Estimated by a model fitted to DFT

{"formula": "ZnGa2O4(100)/CuAlTe2(001)", "xc": "ML-estimated r²SCAN+rVV10", "interfacial work of separation [J/m^2]": 2.32}
{"formula": "I41md NbAs(001) on Fm-3m PaAs(100)", "xc": "ML-estimated r²SCAN+rVV10", "interfacial work of separation [J/m^2]": 3.41}
{"formula": "Ni3S2(01-12)/Nb(110)", "xc": "ML-estimated r²SCAN+rVV10", "interfacial work of separation [J/m^2]": 3.68}
{"formula": "B-terminated ReB2(0001) (rhenium diboride structure)–Pd(111) interface", "xc": "ML-estimated r²SCAN+rVV10", "remark": "this method has passed no lab check, and failed one on pairs that react", "interfacial work of separation [J/m^2]": 3.48}